Compound & Space group & Case & Method & Remark & Result \\
\hline
gallium phosphide & F$\bar{4}$3m & point defect Bi$_{\mathrm{P}}$ & ML-r2SCAN with HSE06 band edges & further charges may be stable & transition level above valence band (0/-1) 2.0 eV \\
BaY5Zr2N8 & P3 & - & ML-PBEsol & - & shear modulus 108 GPa \\
TeBr3Cl & Pmn21 & - & ML-HSE06 & - & estimated band gap 2.7 eV \\
Y2Hf2O5Se2 & I4/mmm & Mg on Y's site, in the growth that favours it most & ML-r2SCAN with HSE06 band edges & further charges may be stable & formation energy with Fermi level in mid gap 0.4 eV \\
Hf$_{3}$Ti$_{2}$N$_{4}$ & P$\bar{3}$m1 & Hf_Ti + Ti_Hf antisite pair, charge: 0 & ML-r2SCAN & - & energy to exchange two nearby atoms -0.2 eV \\
AlBaNaSi$_{2}$O$_{7}$ & P$\bar{1}$ & - & ML-HSE06 & - & estimated band gap 6.2 eV \\
In$_{2}$Sr$_{2}$KAs$_{4}$ & P2$_{1}$/c & - & ML-r2SCAN+rVV10 & - & hole mass 0.8 m_e \\
MoHf$_{2}$C$_{3}$ & P$\bar{3}$m1 & - & ML-r2SCAN & - & plasma frequency 3.1 eV \\
C8H6N6NiZn & C2/c & (110) surface, from the bulk band edges & ML-HSE06 & - & ionization energy 7.7 eV \\
Ta$_{8}$Ca$_{7}$LaB$_{16}$ & P$\bar{1}$ & - & ML-PBEsol & - & shear modulus 52 GPa \\
Pt$_{6}$Pd$_{11}$Ir$_{6}$Sc$_{4}$ & C2/m & - & ML-HSE06 & - & estimated band gap 0.0 eV \\
Cmcm SnSe(010) on Pmn21 Te2SO7(010) & - & - & ML-r2SCAN+rVV10 with HSE06 band edges & - & valence offset (film less substrate) 4.5 eV \\
Ba$_{0.5}$Pb$_{0.5}$Hf$_{0.75}$Ti$_{0.25}$O$_{3}$/LaScO$_{3}$ heterojunction, coherently strained to (001)-oriented BaSn$_{0.5}$Ge$_{0.5}$O$_{3}$ & - & - & an ML model of a dielectric-dependent hybrid + SOC & this method failed a lab check & hole barrier from the first layer into the second 0.6 eV \\
Ba8Hf3Sb4O24 & Pm-3m & - & ML-DD-RSH-CAM with spin-orbit coupling & - & estimated band gap 6.2 eV \\
Ga$_{3}$ZnGeP$_{5}$ & C222$_{1}$ & - & ML-r2SCAN+rVV10 & - & mean lattice thermal conductivity with one isotope of each element at 300 K by the Boltzmann equation in r2SCAN 58 W/(m K) \\
cubic dysprosium oxide & - & - & ML-r2SCAN & - & hole mass 5 m_e \\
amorphous P92Ge8 oxide & - & - & ML-r2SCAN+rVV10 & a learned potential made the glass & formation energy -2.2 eV/atom \\
Ca$_{4}$GeP$_{4}$ & P4$_{2}$/nmc & point defect V$_{\mathrm{P}}$ & ML-HSE06 & further charges may be stable & transition level above valence band (+1/0) 0.8 eV \\
Sc/6H-SiC(0001) & - & - & ML-r2SCAN with HSE06 band edges & this method failed a lab check & electron barrier 1.1 eV \\
cubic Si(100)/orthorhombic K$_{2}$SO$_{4}$(100), fit 2 & - & - & ML-r2SCAN+rVV10 & this method failed a lab check & work of separation 0.5 J/m² \\
NaPaO3 & Cc & - & ML-r2SCAN & - & electronic permittivity by r2SCAN 4.0 \\
In$_{2}$ZnNa$_{2}$O$_{5}$ & Cm & - & ML-DD-RSH-CAM with spin-orbit coupling & - & estimated band gap 4.2 eV \\
Ni$_{6}$SrGe$_{4}$ & P$\bar{1}$ & - & ML-r2SCAN & - & bulk modulus 128 GPa \\
AlZnMgYSe$_{5}$ & P3m1 & neutral point defect V$_{\mathrm{Se}}$, Se-rich & ML-r2SCAN & - & defect formation energy 2.5 eV \\
Co$_{2}$GeP & P2$_{1}$/c & - & ML-r2SCAN & - & shear modulus 115 GPa \\
Cmcm ZrSi2(010) on Fd-3m Ge(110), fit 3 & - & - & ML-r2SCAN+rVV10 & this method failed a lab check & work of separation 2.4 J/m² \\
NaSbO$_{3}$/CaGeO$_{3}$ heterojunction, coherently strained to (001)-oriented Y$_{0.5}$Bi$_{0.5}$ScO$_{3}$ & - & - & an ML model of a dielectric-dependent hybrid + SOC & this method failed a lab check & electron barrier from the first layer into the second 1.0 eV \\
Hf$_{0.51}$Al$_{0.26}$Nb$_{0.23}$O$_{1.98}$ glass & - & - & ML-r2SCAN & a learned potential made the glass & static dielectric constant 17 \\
Ac$_{2}$K$_{2}$Ge$_{3}$O$_{10}$ & I4/mmm & - & ML-HSE06 & - & estimated band gap 3.4 eV \\
NiCa & P6$_{3}$/mmc & - & ML-r2SCAN+rVV10 & - & estimated band gap 0.0 eV \\
RaHf(PO4)2 & P-3 & at 300 K & ML-r2SCAN & - & isotopically pure lattice thermal conductivity 1.3 W/(m K) \\
W$_{3}$O$_{12}$B$_{2}$ & P$\bar{3}$ & point defect V$_{\mathrm{W}}$ & ML-r2SCAN with HSE06 band edges & further charges may be stable & transition level above valence band (+1/0) 1.4 eV \\